Estimates from a network trained on simulations for real and hypothetical materials (not first-principles results)

monoclinic CaBrCl in C2/m
functional: ML-r²SCAN+rVV10
ΔH_f: -2.54 eV/atom

monoclinic Ba2As3 in P21/c
functional: ML-r2SCAN meta-GGA
hole effective mass: 1.49 m0

B-ended ZrB2(0001) (aluminium diboride type) covered by Y(0001)
functional: ML-r²SCAN+rVV10
remark: this method failed a lab check
interfacial work of separation: 5.49 J/m2

(102) monoclinic Na2SiS3 surface in P21/c, from the bulk band edges
functional: ML-r2SCAN meta-GGA
valence band maximum below the vacuum level: 5.47 eV

interface between Er0.6Si0.4O1.7 and 4H-SiC
functional: ML-r²SCAN with hybrid band edges
remark: a learned potential made the glass; this method failed a lab check; 4f levels left out
CBO (Er0.6Si0.4O1.7 − 4H-SiC): 1.33 eV

cubic Be3N2 in P213
functional: ML-r2SCAN meta-GGA
remark: without LO-TO splitting
highest phonon wavenumber at q = 0 (without LO–TO splitting): 1005 1/cm

(001) orthorhombic Sr3Pd2P3 surface in Cmcm
functional: ML-r2SCAN meta-GGA
workfunction: 2.60 eV

MgSi2B2 in P-3m1, B and Si on each other's sites, charge: 0
functional: ML-r2SCAN meta-GGA
antisite pair formation energy (nearby sites): 1.20 eV

interface between Hf0.8Ti0.2O2 and 1L MoTe2
functional: ML-r²SCAN with hybrid band edges
remark: a learned potential made the glass; this method failed a lab check
CBO (Hf0.8Ti0.2O2 − MoTe2): 1.15 eV

tetragonal LuNi2P2 in I4/mmm
functional: ML-r2SCAN meta-GGA
bulk modulus B_0: 167 GPa

Y2TiS5 in Pnma
functional: ML-r²SCAN+rVV10
α_V/3 at 300 K: 10.9 ×10⁻⁶ K⁻¹

cubic Mn4Ni7Sn6 in Im-3m
functional: ML-r2SCAN meta-GGA
bare plasma frequency ω_pl: 3.07 eV

trigonal Mg2SeS in P3m1, antisite selenium on the magnesium sublattice
functional: ML-r²SCAN with HSE06 band edges
remark: further charges may be stable
ε(+/0) − E_v: 1.11 eV

orthorhombic LaRh3Ge2 in Imma, Rh_Ge–Ge_Rh double antisite, charge: 0
functional: ML-r2SCAN meta-GGA
antisite pair formation energy (nearby sites): 2.82 eV

LiAlSiO4 in Pnma
functional: ML-r²SCANh
remark: without LO-TO splitting
highest phonon wavenumber at q = 0 (without LO–TO splitting): 1076 1/cm

orthorhombic Ti10VPN10 in Amm2
functional: ML-r2SCAN meta-GGA
plasma energy ħω_p (r2SCAN): 2.56 eV

a-Ge–S (28 at.% Ge and 72 at.% S)
functional: ML-r²SCAN+D3
remark: a learned potential made the glass
ΔE_f: -0.22 eV/atom

cubic NbPtSb in F-43m, antimony-site vacancy, in the growth limit that most favours this defect
functional: ML-r²SCAN with HSE06 band edges
remark: further charges may be stable
defect formation energy E^f for a mid-gap Fermi level: 3.66 eV

a-Ge–As–Te (14 at.% Ge, 11 at.% As and 75 at.% Te)
functional: ML-r²SCAN+rVV10
remark: a learned potential made the glass
E: 19.3 GPa

a-ZrAlOx (Zr:Al = 64:36)
functional: ML-r²SCAN with HSE06's shift
remark: a learned potential made the glass; this method failed a lab check
estimated band gap energy by the Tauc method: 5.27 eV

Sc(0001) on TiO2(101) (anatase structure)
functional: ML-r²SCAN+rVV10 with HSE06 band edges
Schottky barrier Φ_n: 0.03 eV

orthorhombic Ti2AuZn3 in Fmmm
functional: ML-r2SCAN meta-GGA
estimated bandgap energy: 0.00 eV

a-LaNbHfOx (La:Nb:Hf = 62:21:17)
functional: ML-r²SCAN+rVV10
remark: a learned potential made the glass
E: 88 GPa

rhombohedral La2ZrCo9 in R-3m
functional: ML-r2SCAN meta-GGA
bare plasma frequency ω_pl: 2.62 eV